Estimates from a network trained on simulations for possibly hypothetical materials (not calculations):

Task: estimate the ML-r²SCAN result for BaMg<sub>16</sub>GaAg<sub>2</sub>Pt<sub>6</sub> [P-3m1].
Answer: unscreened plasma frequency 4.2 eV